These calculated values have been blurred a little, so none is exact

[approximate HSE06] indium gallium zinc oxide (InGaZnO4) in P2/m, #10, (F_i–Mg_Zn) defect complex, long-range-ordered alloy (remark: Mg_Zn–F_i(+1) can rearrange into a lower defect; Mg_Zn–F_i can rearrange into a lower defect; the host may rearrange around Mg_Zn–F_i(+1)): charge-state transition level (1+/0) under the CBM = 2.69 eV
[approximate HSE06] monoclinic hafnium(IV) oxide, (Sc_Hf–Al_Hf) defect complex (remark: the host may rearrange around Al_Hf–Sc_Hf(0)): complex binding energy (positive = bound) for Al_Hf^{0} + Sc_Hf^{0} → (Al_Hf–Sc_Hf)^{0} = 1.74 eV
[approximate HSE06] C in Fd-3m, Al on C's site next to Al on C's site: complex binding energy (positive = bound) for Al_C^{1-} + Al_C^{1-} → (Al_C–Al_C)^{2-} = -4.39 eV
[approximate HSE06] gallium mononitride (GaN), (P_N–Cd_Ga) defect complex (remark: Cd_Ga–P_N can rearrange into a lower defect): charge-state transition level (0/1-) referenced to the VBM = 1.66 eV
[approximate HSE06] sapphire (aluminum(III) oxide), (Mg_Al–C_Al) defect complex: charge-state transition level (3+/2+) referenced to the VBM = -0.23 eV
[approximate HSE06] alpha-quartz silicon(IV) oxide, (V_Si–P_Si) defect complex (remark: P_Si–v_Si(-3) may not be converged; v_Si(-4) may not be converged): complex binding energy (positive = bound) for Fermi level at the conduction band minimum = 1.29 eV
[approximate HSE06] monoclinic ZrO2 in P21/c, Cl on O's site next to Mg on Zr's site: complex binding energy (positive = bound) for neutral defects = 4.75 eV
[approximate HSE06] magnesium monoxide (MgO), (H_i–B_Mg) defect complex (remark: at or just beyond a band edge in HSE06): charge-state transition level (0/2-) under the CBM = -0.59 eV
[approximate HSE06] h-boron nitride, (Mg_B–Be_B) defect complex (remark: Be_B–Mg_B(+2) can rearrange into a lower defect): complex binding energy (positive = bound) for Fermi level at the valence band maximum = 1.23 eV
[approximate HSE06] β-trisilicon tetranitride, (C_Si–Al_Si) defect complex: charge-state transition level (1-/2-) referenced to the VBM = 4.5 eV
[approximate r2SCAN] rhombohedral lanthanum aluminium oxide in R-3c, #167, oxygen-vacancy-assisted migration of oxygen-site nitrogen, q=+1: three-dimensional migration energy = 0.9 eV
[approximate r2SCAN] rock-salt titanium(IV) carbide in Fm-3m, #225, titanium-vacancy-assisted migration of titanium-site chromium (remark: The search reached its limit of time before it had tried every likely hop, so a lower path is likelier than usual; The C atoms round a vacancy of Ti can bond to each other in many ways, of which a search meets only some): three-dimensional migration energy = 6.83 eV
[approximate r2SCAN] ZnSe in F-43m, Au migration by the interstitial mechanism, zinc-blende, charge +1: three-dimensional migration energy = 0.51 eV
[approximate HSE06] antiferrodistortive strontium titanium trioxide, (Na_Sr–La_Sr) defect complex (remark: sensitive to the host's soft mode; the perfect host can distort, which the reference lacks): complex binding energy (positive = bound) for neutral defects = 2.61 eV
[approximate r2SCAN] bixbyite yttrium sesquioxide in Ia-3, #206, interstitial platinum (Pt_i) diffusion, q=+2: three-dimensional migration energy = 1.58 eV
[approximate HSE06] bixbyite diindium trioxide in Ia-3, #206, (N_O–C_O) defect complex (remark: C_O–N_O(+5) may not be converged; the host may rearrange around C_O(+4)): complex binding energy (positive = bound) for C_O^{4+} + N_O^{1+} → (C_O–N_O)^{5+} = 3.15 eV